Surrogate-model predictions

[ML-r2SCAN+rVV10] Pd(111) in contact with ε-TaN-type TaN(11−20) (remark: this method has passed no lab check, and failed one on pairs that react): work of interfacial separation per unit area = 2.35 J m-2